Surrogate-model predictions for materials that may not exist.

LaScNi2Sn2 [P-3m1] by ML-r²SCAN → resistivity times mean free path along best axis 17 ×10⁻¹⁶ Ω m²
Sc6Hf2Zr [Amm2] by ML-r²SCAN → least unscreened plasma energy over polarisations 1.8 eV